Surrogate-model predictions

crystal & symmetry & case & theory & result \\
\hline
rock-salt MgO & - & La-Y pair (La$_{\mathrm{Mg}}$–Y$_{\mathrm{Mg}}$) & ML-HSE06 & binding energy (positive if they attract) (Fermi level at the conduction band's bottom) 0.55 eV \\
monoclinic ZrO2 & P21/c & Ba on Zr's site next to Si on O's site & ML-HSE06 & binding energy (positive if they attract) (between neutral defects) 4.71 eV \\
alpha-quartz SiO2 & P3221 & Cu on Si's site next to interstitial C & surrogate HSE06 & binding energy (positive if they attract) (Cu_Si(-2) + C_i(0) → Cu_Si–C_i(-2)) 2.93 eV \\
HfO2 & Pca21 & Zr on Hf's site next to interstitial Li & ML-estimated HSE06 & binding energy (positive if they attract) (Zr_Hf(0) + Li_i(0) → Zr_Hf–Li_i(0)) 0.29 eV \\
zinc-blende GaSb & - & Ni-Si pair (Ni$_{\mathrm{Ga}}$–Si$_{\mathrm{Sb}}$) & ML-estimated HSE06 & binding energy (positive if they attract) (Ni_Ga(-1) + Si_Sb(-1) → Ni_Ga–Si_Sb(-2)) -0.31 eV \\
3C-SiC & F-43m & Ga on Si's site next to interstitial Cu & surrogate HSE06 & binding energy (positive if they attract) (between neutral defects) 2.77 eV \\
alpha-Al$_{2}$O$_{3}$ & - & Fe-Si pair (Fe$_{\mathrm{Al}}$–Si$_{\mathrm{Al}}$) & estimated HSE06 & binding energy (positive if they attract) (between neutral defects) 4.03 eV \\
bixbyite In$_{2}$O$_{3}$ & - & Ti-Fe pair (Ti$_{\mathrm{In}}$–Fe$_{\mathrm{i}}$) & surrogate HSE06 & binding energy (positive if they attract) (Ti_In(+1) + Fe_i(+3) → Ti_In–Fe_i(+4)) -0.86 eV \\
β-Si3N4 & P63/m & Fe on Si's site next to interstitial Cr & ML-estimated HSE06 & binding energy (positive if they attract) (Fe_Si(0) + Cr_i(+2) → Fe_Si–Cr_i(+2)) 1.77 eV \\
2H-WSe$_{2}$ & - & Br-Be pair (Br$_{\mathrm{Se}}$–Be$_{\mathrm{i}}$) & surrogate HSE06 & binding energy (positive if they attract) (Fermi level at the valence band's top) -0.92 eV \\
ordered Hf$_{0.5}$Zr$_{0.5}$O$_{2}$ & Pc, #7 & S-Y pair (S$_{\mathrm{O}}$–Y$_{\mathrm{Hf}}$), chemically ordered alloy & ML-estimated HSE06 & binding energy (positive if they attract) (S_O(+6) + Y_Hf(+1) → S_O–Y_Hf(+7)) 1.38 eV \\
zinc-blende GaAs & F-43m & Mn on Ga's site next to Ti on Ga's site & ML-estimated HSE06 & binding energy (positive if they attract) (Mn_Ga(-1) + Ti_Ga(0) → Mn_Ga–Ti_Ga(-1)) 0.19 eV \\